{"formula": "Tl4PbTe3", "sg": "I4/mcm", "xc": "ML-r2SCAN+rVV10", "band gap pressure coefficient [meV/GPa]": -83}